- non-crystalline S0.48Te0.31Ge0.14Sb0.07: ML-r2SCAN meta-GGA (remark: a learned potential made the glass) static dielectric constant 14.7
- non-crystalline Zr0.55Lu0.36Ta0.09O1.86: ML-r2SCAN meta-GGA (remark: a learned potential made the glass) static dielectric constant 20.2
- amorphous N62Ge36O2 at 2.909 g/cm³: ML-r2SCAN meta-GGA (remark: a learned potential made the glass) static dielectric constant 10.3
- amorphous Ge12In54Zr34: ML-r2SCAN meta-GGA (remark: a learned potential made the glass) static dielectric constant 20.0
- non-crystalline S0.66Se0.18Ge0.08Te0.08: ML-r2SCAN meta-GGA (remark: a learned potential made the glass) static dielectric constant 6.91
- non-crystalline Ta0.45Hf0.32Al0.23O2.11: ML-r2SCAN meta-GGA (remark: a learned potential made the glass) static dielectric constant 15.8
- non-crystalline Zr0.48La0.43W0.09O1.88: ML-r2SCAN meta-GGA (remark: a learned potential made the glass) static dielectric constant 23.4
- non-crystalline Te0.51Ge0.49Ox: ML-r2SCAN meta-GGA (remark: a learned potential made the glass) static dielectric constant 12.8